Estimates for ideal, clean interfaces

Crystal & Theory & Remark & Work of separation [J/m²] \\
\hline
FeB-type ZrGe (001) deposited on cubic La2Hf2O7 (110) & estimated r²SCAN+rVV10 & this method failed a lab check: work of separation & 1.2 \\
L21 Co2MnGe (110) deposited on α-ZnAl2S4 (110) & estimated r²SCAN+rVV10 & this method failed a lab check: work of separation & 1.4 \\
face-centered cubic Ni (100) deposited on B2 TiTc (100) & estimated r²SCAN+rVV10 & - & 4.6 \\
orthorhombic Ta5B6 (111) deposited on α-Al (100) & estimated r²SCAN+rVV10 & - & 3.2 \\
cubic TaN (100) deposited on pyrite-type RuSe2 (100) & estimated r²SCAN+rVV10 & this method failed a lab check: work of separation & 2.1 \\
α-Ta (110) deposited on tetragonal Ta3B2 (100) & estimated r²SCAN+rVV10 & - & 5.3 \\
P63/mmc NiAs(10-11) on Pm-3m LaMg(110) & estimated r²SCAN+rVV10 & - & 2.7 \\
orthorhombic YSi (001) deposited on D03 LaMg3 (110) & estimated r²SCAN+rVV10 & - & 1.7 \\
C2/m TaTe2(20-1) on Pnma Ni3B(010) & estimated r²SCAN+rVV10 & - & 1.9 \\
cubic LaN (100) deposited on tetragonal SrMoO4 (001) & estimated r²SCAN+rVV10 & - & 0.9 \\
cubic TaC (100) deposited on cubic GeTe (100) & estimated r²SCAN+rVV10 & this method failed a lab check: work of separation & 0.8 \\
Cmcm Hf3AlN(001) on Pbcn MgNb2O6(100) & estimated r²SCAN+rVV10 & this method failed a lab check: work of separation & 1.9 \\
orthorhombic AlGaN2 (010) [wurtzite (10-10)] deposited on hexagonal K3Sb (0001) & estimated r²SCAN+rVV10 & - & 1.1 \\
monoclinic CoGe (100) deposited on rhombohedral B6As (10-11) & estimated r²SCAN+rVV10 & this method failed a lab check: work of separation & 2.5 \\
P42/mnm RuO2(100) on Fd-3m Si(110) & estimated r²SCAN+rVV10 & this method failed a lab check: work of separation & 3.8 \\
CuZn(110) on Al-ended LiAlO2(101) (γ-LiAlO2 structure) & estimated r²SCAN+rVV10 & this method failed a lab check: a work of adhesion's change between two substrates & 1.3 \\
cubic LaRu2 (100) deposited on hexagonal VB2 (10-11) & estimated r²SCAN+rVV10 & - & 3.5 \\
P4/mmm CoPt(001) on I4/mcm W2B(001) & estimated r²SCAN+rVV10 & - & 6.2 \\
hexagonal YB2 (10-10) deposited on cubic GaP (111)A & estimated r²SCAN+rVV10 & this method failed a lab check: work of separation & 2.9 \\
Ca (001) deposited on MoB (110) & estimated r²SCAN+rVV10 & this method has passed no lab check, and failed one on pairs that react & 2.3 \\
tetragonal SrTiN2 (001) deposited on monoclinic ZnAs2 (100) & estimated r²SCAN+rVV10 & - & 0.6 \\
tetragonal TeO2 (100) deposited on rhombohedral RbHoO2 (10-14) & estimated r²SCAN+rVV10 & - & 1 \\
AgMg(110) on LiGaO2(100) (β-NaFeO2 structure) & estimated r²SCAN+rVV10 & this method failed a lab check: a work of adhesion's change between two substrates & 1.7 \\
Fm-3m Pb(100) on P-6m2 WC(11-20) & estimated r²SCAN+rVV10 & - & 2.1 \\
rhombohedral NiS (10-11) deposited on trigonal AlPO4 (0001) & estimated r²SCAN+rVV10 & this method failed a lab check: work of separation & 0.8 \\
orthorhombic ZrPtGe (100) deposited on orthorhombic Mo2C (010) & estimated r²SCAN+rVV10 & - & 4.6 \\
tetragonal ZrS (001) deposited on cubic ZrIr3 (100) & estimated r²SCAN+rVV10 & - & 2.6 \\
P63/mmc Be(10-11) on Fd-3m LaRh2(100) & estimated r²SCAN+rVV10 & - & 3.5 \\
A15 Nb3Au (100) deposited on cubic PtP2 (100) & estimated r²SCAN+rVV10 & this method failed a lab check: work of separation & 3.3 \\
hexagonal NbN (10-12) deposited on orthorhombic Y3Ge5 (001) & estimated r²SCAN+rVV10 & - & 3.3 \\
tetragonal CoPt (001) deposited on tetragonal TiAl (101) & estimated r²SCAN+rVV10 & - & 4.9 \\
Pmmn TaNi3(010) on Pm-3m RuAl(111) & estimated r²SCAN+rVV10 & - & 5.8 \\